ML estimates (not simulated directly):

ML-DFT (r2SCAN) run on In2 N2 Nb1 Ti3 (P3m1) finished: plasma frequency = 3.18 eV
ML-DFT (r2SCAN) run on V2CrMnB4 (Pmm2) finished: plasma frequency = 2.89 eV
ML-r2SCAN+rVV10 run on N1 Sr4 Zn1 (C2/m) finished: plasma frequency = 2.34 eV
ML-r2SCAN+rVV10 run on Mg6 Sr1 Zn2 (P4/mmm) finished: plasma frequency = 6.29 eV